Q: What does ML-DFT (r2SCAN) give for a (120)-oriented orthorhombic La-Ir-Pt-In compound La2IrPtIn4 surface [Amm2]?
A: The directionally averaged tensile surface stress is 1.4 N/m.

Q: What does ML-DFT (r2SCAN) give for a (001)-oriented monoclinic Ba-Rh-Ga compound BaRh2Ga2 surface [P2_1/c]?
A: The directionally averaged tensile surface stress is 0.7 N/m.

Task: estimate the ML-DFT (r2SCAN) result for a (0001)-oriented rhombohedral Tc-Ni-Au compound TcNi4Au3 surface [R-3m].
Answer: directionally averaged tensile surface stress 1.8 N/m

Q: What does ML-DFT (r2SCAN) give for a (102)-oriented tetragonal La4TiSi3Pd2W4 surface [P-42m]?
A: The directionally averaged tensile surface stress is 1.4 N/m.

Q: What does ML-DFT (r2SCAN) give for a (101)-oriented tetragonal Hf4GeSb2 surface [I4/mcm]?
A: The directionally averaged tensile surface stress is 1.5 N/m.

Task: estimate the ML-r2SCAN+rVV10 result for a (20-1)-oriented monoclinic gold titanium antimonide Au2TiSb3 surface [C2/m].
Answer: directionally averaged tensile surface stress 0.9 N/m

Task: estimate the ML-r2SCAN+rVV10 result for a (011)-oriented orthorhombic strontium sulfide SrS surface [Pnma].
Answer: directionally averaged tensile surface stress 0.3 N/m

Task: estimate the ML-DFT (r2SCAN) result for a (10-1)-oriented monoclinic magnesium mercury sulfide Mg5HgS6 surface [C2/m].
Answer: directionally averaged tensile surface stress 1.6 N/m

Q: What does ML-DFT (r2SCAN) give for a (100)-oriented monoclinic Sr4Ge3O10 surface [P2_1/c]?
A: The directionally averaged tensile surface stress is 0.3 N/m.

Task: estimate the ML-DFT (r2SCAN) result for a (011)-oriented triclinic Li-Pd-Sn compound Li4Pd2Sn surface [P1].
Answer: directionally averaged tensile surface stress 0.5 N/m

Task: estimate the ML-DFT (r2SCAN) result for the (0001) surface of GaFe4CuIr2 [P-31m].
Answer: directionally averaged tensile surface stress 2.2 N/m

Q: What does ML-DFT (r2SCAN) give for the (100) surface of TaNb4Te2S2 [C2/m]?
A: The directionally averaged tensile surface stress is -0.3 N/m.